{"formula": "HgZn2S3", "sg": "Imm2", "xc": "ML-DFT (r2SCAN)", "F_vib including zero-point energy at 200 K [meV per atom]": 9}
{"formula": "K2O2H2SeCl4", "sg": "P-1, #2", "xc": "ML-DFT (r2SCAN)", "F_vib including zero-point energy at 200 K [meV per atom]": 58}
{"formula": "CaGaRh3O7", "sg": "Cmme, #67", "xc": "ML-DFT (r2SCAN)", "F_vib including zero-point energy at 200 K [meV per atom]": 62}
{"formula": "lopezite (bichromate of potash)", "xc": "ML-DFT (r2SCAN)", "F_vib including zero-point energy at 200 K [meV per atom]": 51}
{"formula": "MgAl2In2HgSe8", "sg": "P1, #1", "xc": "ML-r2SCAN+rVV10", "F_vib including zero-point energy at 200 K [meV per atom]": 1}
{"formula": "GdIn2O4", "sg": "P63cm, #185", "xc": "ML-r2SCAN+U", "F_vib including zero-point energy at 200 K [meV per atom]": 37}
{"formula": "Sb2TeS2", "sg": "C2/m, #12", "xc": "ML-r2SCAN+rVV10", "F_vib including zero-point energy at 200 K [meV per atom]": -8}
{"formula": "K4La7Fe2Bi3O20", "sg": "I-42d, #122", "xc": "ML-r2SCAN+U", "F_vib including zero-point energy at 200 K [meV per atom]": 30}
{"formula": "Li2CoO3", "sg": "Cmce, #64", "xc": "ML-r2SCAN+U", "F_vib including zero-point energy at 200 K [meV per atom]": 70}
{"formula": "Cd3AsAt2F", "sg": "Pm", "xc": "ML-r2SCAN+rVV10", "F_vib including zero-point energy at 200 K [meV per atom]": -24}
{"formula": "Y6Ge3S14", "sg": "P3, #143", "xc": "ML-DFT (r2SCAN)", "F_vib including zero-point energy at 200 K [meV per atom]": 19}
{"formula": "Ca2Hf5GeO14", "sg": "P4mm, #99", "xc": "ML-DFT (r2SCAN)", "F_vib including zero-point energy at 200 K [meV per atom]": 54}